C17H14CuN5S (space group P-1) | ML-r2SCAN meta-GGA | bulk modulus: 13 GPa
ordered Sr₀.₅Ca₀.₅ZnSi (space group P1, triclinic) | ML-r2SCAN meta-GGA | bulk modulus: 57 GPa